Estimated by a model fitted to DFT

Formula & Symmetry & Case & Method & Remark & Result \\
\hline
HfSiO4 & I41/amd & C in place of one O atom paired with a N interstitial & ML-predicted HSE06 & shallow levels aren't counted & thermodynamic +2/+1 level above the valence band 3.03 eV \\
GaN & - & Ag_i carrying total charge +2, wurtzite & ML-estimated HSE06 & - & long-range migration barrier 0.86 eV \\
m-HfO2 & - & complex of an In_Hf substitution and an O_i interstitial & ML-predicted HSE06 & - & equilibrium binding energy at the host's own trapped hole's level 0.45 eV \\
zinc-blende GaAs & F-43m & Mo atom occupying a Ga site next to substitutional N on the As sublattice & estimated HSE06 & - & complex binding energy with E_F at the valence band's top 0.15 eV \\
Hf0.5Zr0.5O2 in hafnia's polar orthorhombic form, with Hf and Zr in alternate (001) planes & - & nearest-neighbour configuration of substitutional Sc on the Zr site and one K atom in place of a host Zr atom & surrogate HSE06 & - & complex binding energy for total charge 0 0.65 eV \\
Ge & Fd-3m & Mn migration by the vacancy mechanism, diamond-cubic, on Ge's site, paired with a vacancy of Ge, charge +1 & ML-r2SCAN & - & migration enthalpy 0.9 eV \\
2H-WSe2 & P63/mmc & C on W's site next to Ti on W's site & surrogate HSE06 & shallow levels aren't counted & 0/-1 level relative to the VBM 0.15 eV \\
m-ZrO2 & - & substitutional Se on the O site with a single Sr atom replacing Zr as its nearest neighbour & ML-HSE06 & shallow levels aren't counted & ε(+2/0) above the valence band maximum 1.51 eV \\
rhombohedral LaAlO3 & R-3c & Ti on the La sublattice in the first coordination shell of Na substituting for Al & estimated HSE06 & shallow levels aren't counted & transition level above valence band (+1/0) 0.91 eV \\
wurtzite AlN & - & Fe_i, q = +1 & ML-r2SCAN & - & rate-limiting migration barrier 1.27 eV \\
sinoite (Si2N2O) & - & Cl on the N site next to interstitial Na & estimated HSE06 & - & binding energy (positive if they attract) (Fermi level at the valence band's top) -1.19 eV \\
ceria (CeO2) & Fm-3m & W at a site normally held by Ce adjacent to the N_O substitutional defect & ML-estimated HSE06 & shallow levels aren't counted & energy of the +7/+6 transition above the valence band top 0.93 eV \\
β-Ga2O3 & C2/m & Li on Ga's site next to interstitial O & estimated HSE06 & - & binding energy of the complex formed via Li_Ga(-2) + O_i(0) → Li_Ga–O_i(-2) 0.6 eV \\
silicon & - & Te_Si-Fe_i complex & ML-estimated HSE06 & - & fixed-charge binding energy for Te_Si(0) + Fe_i(0) → Te_Si–Fe_i(0) 0.43 eV \\
3C-SiC & - & Se substituting for Si beside N in place of one C atom & ML-predicted HSE06 & - & binding energy, neutral complex from neutral partners 1.12 eV \\
zinc-blende ZnS & - & interstitial Be atom in the 0 charge state & ML-r2SCAN & - & diffusion barrier 0.91 eV \\